# Approximate values from a learned model for materials that may not exist (not calculations)

When C13H8ClI2NO (space group P-1, triclinic) is calculated with ML-r2SCAN+rVV10, the electron density of states mass is 5.8 m_e.